Neural-network predictions for real and hypothetical materials (not calculations)

Ti host with Be solute at T = 900 K; ML-r2SCAN meta-GGA; Gibbs energy of GB segregation -0.38 eV
Ag host with Y solute at T = 400 K; ML-r2SCAN meta-GGA; Gibbs energy of GB segregation -0.48 eV
Co host with Ge solute at T = 400 K; ML-r2SCAN meta-GGA; Gibbs energy of GB segregation -0.34 eV
Al host with As solute at T = 550 K; ML-r2SCAN meta-GGA; Gibbs energy of GB segregation -0.49 eV
Ta host with In solute at T = 800 K; ML-r2SCAN meta-GGA; Gibbs energy of GB segregation -0.35 eV
Mo host with Tl solute at T = 750 K; ML-r2SCAN meta-GGA; Gibbs energy of GB segregation -1.33 eV
Sb in Ta at 500 K; ML-r2SCAN meta-GGA; Gibbs energy of GB segregation -0.74 eV
Al host with O solute at T = 450 K; ML-r2SCAN meta-GGA; Gibbs energy of GB segregation -0.35 eV
S in Pd at 750 K; ML-r2SCAN meta-GGA; Gibbs energy of GB segregation -1.05 eV
C in Co at 500 K; ML-r2SCAN meta-GGA; Gibbs energy of GB segregation -0.68 eV
Sb in an hcp Co matrix (T = 900 K); ML-r2SCAN meta-GGA; Gibbs energy of GB segregation -0.58 eV
W host with N solute at T = 900 K; ML-r2SCAN meta-GGA; Gibbs energy of GB segregation -2.75 eV
Au host with Br solute at T = 650 K; ML-r2SCAN meta-GGA; Gibbs energy of GB segregation -0.55 eV
W host with C solute at T = 550 K; ML-r2SCAN meta-GGA; Gibbs energy of GB segregation -2.85 eV
Ru host with Ti solute at T = 700 K; ML-r2SCAN meta-GGA; Gibbs energy of GB segregation -0.28 eV
Au host with Mn solute at T = 400 K; ML-r2SCAN meta-GGA; Gibbs energy of GB segregation -0.05 eV
Cu host with Tc solute at T = 750 K; ML-r2SCAN meta-GGA; Gibbs energy of GB segregation -0.29 eV
Ti host with Ir solute at T = 500 K; ML-r2SCAN meta-GGA; Gibbs energy of GB segregation -0.53 eV
Hf in Cu at 550 K; ML-r2SCAN meta-GGA; Gibbs energy of GB segregation -0.86 eV
O in W at 700 K; ML-r2SCAN meta-GGA; Gibbs energy of GB segregation -3.15 eV
Pd host with Au solute at T = 650 K; ML-r2SCAN meta-GGA; Gibbs energy of GB segregation -0.15 eV
Cu host with In solute at T = 900 K; ML-r2SCAN meta-GGA; Gibbs energy of GB segregation -0.54 eV
Ta host with Zn solute at T = 700 K; ML-r2SCAN meta-GGA; Gibbs energy of GB segregation -0.81 eV
Cu host with Cr solute at T = 850 K; ML-r2SCAN meta-GGA; Gibbs energy of GB segregation -0.30 eV
Br in Ni at 650 K; ML-r2SCAN meta-GGA; Gibbs energy of GB segregation -1.26 eV
Mo host with Bi solute at T = 800 K; ML-r2SCAN meta-GGA; Gibbs energy of GB segregation -1.61 eV
Si in hcp Co at 800 K; ML-r2SCAN meta-GGA; Gibbs energy of GB segregation -0.25 eV
Ag host with Mg solute at T = 800 K; ML-r2SCAN meta-GGA; Gibbs energy of GB segregation -0.13 eV
Ni host with Sr solute at T = 500 K; ML-r2SCAN meta-GGA; Gibbs energy of GB segregation -2.21 eV
Ru host with Rh solute at T = 750 K; ML-r2SCAN meta-GGA; Gibbs energy of GB segregation -0.18 eV
Al host with O solute at T = 800 K; ML-r2SCAN meta-GGA; Gibbs energy of GB segregation -0.30 eV
Rh host with Sc solute at T = 900 K; ML-r2SCAN meta-GGA; Gibbs energy of GB segregation -0.43 eV